Surrogate-model predictions

{"formula": "θ-Al2O3", "case": "Fe substituting for Al in the first coordination shell of the Ca-on-Al substitution", "xc": "ML-HSE06", "remark": "shallow levels aren't counted", "E_C − ε(0/-1) [eV]": 5.09}
{"formula": "anatase (TiO2)", "case": "complex of substitutional Ga on the Ti sublattice and Hf at a Ti site", "xc": "ML-HSE06", "remark": "shallow levels aren't counted", "transition level below conduction band (0/-1) [eV]": 2.89}
{"formula": "bulk hexagonal BN", "case": "vacancy on the B site beside substitutional Hf on the B sublattice", "xc": "ML-predicted HSE06", "remark": "shallow levels aren't counted", "0/-1 transition level relative to the CBM (downward) [eV]": 2.66}
{"formula": "hexagonal GaN", "case": "F-on-N substitution with K at an interstitial site as its nearest neighbour", "xc": "ML-predicted HSE06", "remark": "shallow levels aren't counted", "+3/+1 thermodynamic level below the CBM [eV]": 1.21}